# Learned estimates of DFT results for materials that may not exist (not calculations)

Task: estimate the ML-r2SCAN meta-GGA result for PbIn₂O₄ (space group Pnma, #62).
Answer: enthalpy of formation -1.6 eV atom⁻¹

Q: What does ML-r2SCAN meta-GGA give for CaNi₃Se₄ (space group Cmcm, #63)?
A: The enthalpy of formation is -0.7 eV atom⁻¹.

Task: estimate the ML-r2SCAN+U result for NaSrCrO₄ (space group P2₁/m, #11).
Answer: enthalpy of formation -2.4 eV atom⁻¹

Q: What does ML-r2SCAN+rVV10 give for zirconium diphosphide (ZrP₂) (space group Pnma, #62)?
A: The enthalpy of formation is -1.1 eV atom⁻¹.